Estimated by a model fitted to DFT

* wurtzite BeO (space group P63mc, hexagonal), Co_{i}-C_{O} complex: ML-estimated hybrid DFT (HSE06) E_bind for (C_{O}-Co_{i})• formed from C_{O}× + Co_{i}• (> 0 is attractive) 3.41 eV
* bixbyite In2O3 (space group Ia-3, cubic), complex of an interstitial vanadium atom and In-site Al: ML-estimated hybrid DFT (HSE06) E_bind for n-type limit, E_F = E_c (> 0 is attractive) 0.47 eV
* hexagonal La2O3, V_{O}-Se_{O} complex: ML-predicted hybrid DFT (HSE06) E_bind for (Se_{O}-V_{O})′′ formed from Se_{O}× + V_{O}′′ (> 0 is attractive) 0.6 eV
* alpha-Al2O3 (space group R-3c, rhombohedral), Li_{i}-La_{Al} complex: surrogate hybrid DFT (HSE06) E_bind for (La_{Al}-Li_{i})•• formed from La_{Al}• + Li_{i}• (> 0 is attractive) 0.01 eV
* h-BN, H_{i}-Ga_{B} complex: estimated hybrid DFT (HSE06) E_bind for n-type limit, E_F = E_c (> 0 is attractive) 0.21 eV
* GaN, Br_{N}-As_{N} complex: ML-hybrid DFT (HSE06) E_bind for neutral pair from neutral constituents (> 0 is attractive) 0.17 eV
* rutile GeO2 (space group P42/mnm), La on Ge's site next to interstitial C: estimated hybrid DFT (HSE06) E_bind for (La_{Ge}-C_{i})× formed from La_{Ge}′ + C_{i}• (> 0 is attractive) 0.87 eV
* rutile SnO2, P_{O}-Mg_{Sn} complex: surrogate hybrid DFT (HSE06) E_bind for (Mg_{Sn}-P_{O})••••• formed from Mg_{Sn}× + P_{O}••••• (> 0 is attractive) 5.13 eV
* CaF2 (space group Fm-3m), Na on Ca's site next to interstitial Ni: estimated hybrid DFT (HSE06) E_bind for (Na_{Ca}-Ni_{i})′′ formed from Na_{Ca}′ + Ni_{i}′ (> 0 is attractive) -0.25 eV
* monoclinic HfO2 (space group P21/c, monoclinic), Nb_{Hf}-Nb_{Hf} complex: ML-estimated hybrid DFT (HSE06) E_bind for neutral pair from neutral constituents (> 0 is attractive) 0.13 eV
* C (space group Fd-3m), N on C's site next to interstitial Cu: estimated hybrid DFT (HSE06) E_bind for neutral pair from neutral constituents (> 0 is attractive) 3.09 eV
* beta-Ga2O3, Sc_{Ga}-Cu_{Ga} complex: ML-estimated hybrid DFT (HSE06) E_bind for (Cu_{Ga}-Sc_{Ga})′ formed from Cu_{Ga}′ + Sc_{Ga}× (> 0 is attractive) 0.09 eV
* 4H-SiC (space group P63mc), Sb on Si's site next to vanadium (V, which isn't a vacancy) on Si's site: ML-estimated hybrid DFT (HSE06) E_bind for (Sb_{Si}-vanadium_{Si})•• formed from Sb_{Si}• + vanadium_{Si}• (> 0 is attractive) -0.33 eV
* Si, S_{Si}-B_{Si} complex: estimated hybrid DFT (HSE06) E_bind for (B_{Si}-S_{Si})× formed from B_{Si}′ + S_{Si}• (> 0 is attractive) 0.5 eV
* α-SnO, N_{O}-As_{O} complex: ML-predicted hybrid DFT (HSE06) E_bind for (As_{O}-N_{O})′′ formed from As_{O}′ + N_{O}′ (> 0 is attractive) -0.19 eV
* antiferrodistortive SrTiO3, Mg_{Sr}-B_{Ti} complex: ML-hybrid DFT (HSE06) E_bind for neutral pair from neutral constituents (> 0 is attractive) 0.03 eV
* α-quartz SiO2 (space group P3221), Ga on O's site next to Sn on Si's site: estimated hybrid DFT (HSE06) E_bind for (Ga_{O}-Sn_{Si})• formed from Ga_{O}• + Sn_{Si}× (> 0 is attractive) 1.66 eV
* AlN, Zr_{Al}-Sc_{Al} complex: ML-predicted hybrid DFT (HSE06) E_bind for (Sc_{Al}-Zr_{Al})× formed from Sc_{Al}× + Zr_{Al}× (> 0 is attractive) 0.35 eV
* zinc blende SiGe, complex of an interstitial Be atom and Si-site vanadium, long-range-ordered alloy: ML-estimated hybrid DFT (HSE06) E_bind for neutral pair from neutral constituents (> 0 is attractive) 0.59 eV
* GaAs, Ni_{Ga}-F_{As} complex: ML-estimated hybrid DFT (HSE06) E_bind for neutral pair from neutral constituents (> 0 is attractive) 1.45 eV
* cubic Y2O3, Zn_{Y}-Hf_{Y} complex: surrogate hybrid DFT (HSE06) E_bind for neutral pair from neutral constituents (> 0 is attractive) 4.62 eV
* zircon (ZrSiO4), Ca_{Zr}-Al_{Zr} complex: estimated hybrid DFT (HSE06) E_bind for neutral pair from neutral constituents (> 0 is attractive) 0.99 eV
* β-Si3N4 (space group P63/m), Lu on Si's site next to Zr on Si's site: ML-estimated hybrid DFT (HSE06) E_bind for (Lu_{Si}-Zr_{Si})× formed from Lu_{Si}× + Zr_{Si}× (> 0 is attractive) 0.21 eV
* ceria (CeO2) (space group Fm-3m, cubic), Mo_{Ce}-I_{O} complex: ML-hybrid DFT (HSE06) E_bind for (I_{O}-Mo_{Ce})•• formed from I_{O}• + Mo_{Ce}• (> 0 is attractive) 0.65 eV
* ZnO, Ni_{Zn}-Na_{Zn} complex: estimated hybrid DFT (HSE06) E_bind for neutral pair from neutral constituents (> 0 is attractive) 0.93 eV
* CuAu-I ordered InGaAs2 (space group P-4m2, tetragonal), Ni_{i}-Ta_{Ga} complex, long-range-ordered alloy: estimated hybrid DFT (HSE06) E_bind for (Ta_{Ga}-Ni_{i})•• formed from Ta_{Ga}•• + Ni_{i}× (> 0 is attractive) 0.12 eV
* HfZrO4 (space group Pc, monoclinic), V_{Zr}-V_{Zr} complex, long-range-ordered alloy: ML-predicted hybrid DFT (HSE06) E_bind for n-type limit, E_F = E_c (> 0 is attractive) -1.36 eV
* monoclinic ZrO2 (space group P21/c), Nb on Zr's site next to Nb on Zr's site: estimated hybrid DFT (HSE06) E_bind for (Nb_{Zr}-Nb_{Zr})× formed from Nb_{Zr}× + Nb_{Zr}× (> 0 is attractive) 0.12 eV
* zinc-blende GaP (space group F-43m), Na on Ga's site next to interstitial Cl: ML-hybrid DFT (HSE06) E_bind for (Na_{Ga}-Cl_{i})′′′ formed from Na_{Ga}′′ + Cl_{i}′ (> 0 is attractive) -0.09 eV